triclinic Pb₂₄Ca₇RaO₃₂ [P1̄] by ML-r2SCAN+rVV10 => net spin moment 0.000 μB/atom